| compound | space group | case | functional | remark | result |
|---|---|---|---|---|---|
| BaPd$_2$Fe$_3$ | P4/mmm, tetragonal | - | ML-r2SCAN | - | Debye temperature 237 K |
| GaFe4S7 | P-1 | - | ML-r2SCAN | - | vibrational contribution to the free energy at 600 K -116 meV per atom |
| SnIn$_4$CaS$_8$ | R3m, rhombohedral | - | ML-r²SCAN+rVV10 | - | longitudinal sound velocity 4.15 km s⁻¹ |
| Al$_3$Ni$_4$Si | P4/mmm, tetragonal | - | ML-r2SCAN | - | largest intraband plasma frequency 6.53 eV |
| SrSi$_4$O$_9$ | C2, monoclinic | - | ML-GW (G0W0@r²SCAN) | - | bandgap calculated with spin–orbit coupling (SOC) 8.04 eV |
| ZnPt$_3$La$_2$Si$_4$ | P$\bar{4}$m2, tetragonal | - | ML-r2SCAN | - | elastic stiffness C12 74 GPa |
| Al$_4$O$_5$ | C2/c, monoclinic | - | ML-r²SCAN shifted to the HSE06 gap | - | real refractive index (589 nm) 1.95 |
| Sc$_2$ZnGa$_4$Si$_3$Ni$_4$ | Imma, orthorhombic | - | ML-r2SCAN | - | DOS at the Fermi level 0.335 per eV per atom |
| Ti6IrAl | Amm2 | - | ML-r2SCAN | - | Poisson's ratio 0.337 |
| Ag2KRhF6 | Fm-3m | - | ML-r²SCAN shifted to the HSE06 gap | - | long-wavelength index of refraction 1.64 |
| orthorhombic AlGaN$_2$(010) [wurtzite (10-10)] contacted by cubic PdCu$_3$(100) | - | - | ML-r²SCAN+rVV10 with HSE06 band edges | this method failed a lab check | p-type SBH 2.05 eV |
| GaAsSb (50% Sb)–In$_{0.125}$Ga$_{0.875}$As$_{0.3125}$Sb$_{0.6875}$ heterointerface grown on Al$_{0.1875}$Ga$_{0.8125}$P(001) | - | - | ML-HSE06 + spin-orbit coupling | - | estimated band gap E$_g$ of GaAs$_{0.5}$Sb$_{0.5}$ 0.65 eV |
| MgSe (magnesium selenide) | P3$_2$21, trigonal | - | ML-vdW-DF-cx | - | estimated smallest valence-to-conduction band separation at the same k-point 2.37 eV |
| VBrO4 | P21/c | at 300 K | ML-r²SCAN+U+rVV10 | - | C$_V$ per unit volume 2.21 MJ/(m³ K) |
| In$_3$Ni$_4$CaSr$_2$ | P4/mmm, tetragonal | - | ML-r2SCAN | - | position of the reflectivity dip 468 nm |
| Ti$_7$Sr$_3$Si$_2$ | R$\bar{3}$m, rhombohedral | - | ML-r2SCAN | - | reflectivity (450 nm) 48.0 % |
| TlKTe | P2$_1$/m, monoclinic | - | ML-r²SCAN+rVV10 | - | hole density-of-states effective mass 2.18 m_e |
| MgBaS$_2$O$_8$ | P$\bar{3}$m1, trigonal | - | ML-r²SCAN shifted to the HSE06 gap | - | long-wavelength index of refraction 1.583 |
| trigonal AlAsO$_4$(0001)/rhombohedral SrCN$_2$(01$\bar{1}$2) junction | - | - | ML-r²SCAN+rVV10 | - | interface dipole (ID) 1.68 eV |
| GaScO$_3$ | R$\bar{3}$, rhombohedral | - | ML-r2SCAN | - | B/G 2.38 |
| Zn$_2$MgP$_2$ | P$\bar{3}$m1, trigonal | - | ML-r2SCAN | - | valence-band Fröhlich constant 0.77 |
| ScCo$_2$Ta | P2$_1$/c, monoclinic | - | ML-r2SCAN | - | universal anisotropic index 0.192 |
| Lu$_5$Pt$_4$ | I4/mmm, tetragonal | - | ML-r2SCAN | - | density of electronic states at ε$_F$ 0.563 per eV per atom |
| CuAg8In2 | C2/m | - | ML-r2SCAN | - | interband ε$_2$ at 2 eV 7.5 |